Estimates only: a machine-learned model predicted what each named method would give, and no value below is a calculation or measurement. Some random noise has been added.

Evaluating the total binding energy for a cluster of three Al substituted next to a vacancy in Si (Fd-3m) (remark: all defects neutral) with ML-estimated HSE06 gives 3.21 eV.
With exchange and correlation described by ML-estimated HSE06, the defect-pair binding energy for the Te_S substitutional defect as a nearest neighbour of Na at an interstitial site in ZnS (F-43m) (remark: all defects neutral) is 0.42 eV.
For the Al3Sc(111)/Zr-ended ZrB2(0001) (aluminium diboride structure) stack with B impurities at 6.2e14 cm⁻² between the layers (remark: this method has passed no lab check, and failed one on pairs that react), the ML-estimated r2SCAN+rVV10 relaxed film-substrate work of separation is 3.48 J/m2.
For reference, the ML-estimated HSE06 pairwise binding energy for a defect pair in Si2N2O with substitutional Cl on the O site next to Ca on the N sublattice (remark: all defects neutral) is 1.8 eV.
The ML-estimated r2SCAN+rVV10 functional places the interfacial work of separation for Ni(001)/O-ended PtCoO2(0001) (delafossite structure) with a sheet density of 4.2e14 N atoms per cm² between film and substrate (remark: this method has passed no lab check, and failed one on pairs that react) at 2.9 J/m2.
We report the ML-estimated r2SCAN energy of segregation (dopant at the optimal interface site minus dopant in the semiconductor) for the amorphous Y0.6B0.4O1.5/Si(001) interface with a single Co interstitial (remark: an idealized interface; a learned potential made the glass) as 0.3 eV.
If ML-estimated r2SCAN is used for an extra S atom between lattice sites at the interface of Si(110) with an overlayer of ErSi (remark: an idealized interface), the resulting segregation energy per atom (most stable interface position minus a position inside the semiconductor) is -2.71 eV.
Here the interfacial work of separation (both surfaces relaxed, impurity retained by the one that binds it more strongly) for the Cr(110)/NaCl(001) (rock salt structure) interface after the addition of 0.38 ML of Mn (remark: not checked against measurements) is given by ML-estimated r2SCAN as about 0.4 J/m².
The ML-estimated r2SCAN result for the relaxed separation work (lower of the values for leaving the impurity on the film or on the substrate) of rock salt-type MgO(001) covered first with an amount of S equivalent to 0.73 ML and then with Ru(0001) (remark: not checked against measurements) is about 0.2 J/m2.
If ML-estimated HSE06 is used for the Na-on-Ce substitution in the first coordination shell of the V_O defect in fluorite CeO2, the resulting binding energy (separated minus paired, all defects neutral) is about 3.76 eV.
Using ML-estimated r2SCAN, we find that the work of separation for CuPd(110) deposited over 13.9 atoms of Mn per square nanometre on PtCoO2(11-20) (delafossite structure) (remark: not checked against measurements) is 3.8 J/m².
For reference, the ML-estimated r2SCAN interfacial work of separation for the Ag(111)/MoB2(01-12) (rhombohedral MoB2 structure) interface after the addition of an amount of B equivalent to 3/4 ML (remark: not checked against measurements) is 1.5 J/m2.
Within ML-estimated r2SCAN, the work of separation after relaxation for the CoAl(110)-on-baddeleyite-type ZrO2(-111) interface carrying B impurities at 8.3e14 cm⁻² (remark: not checked against measurements) comes to 1.1 J/m².
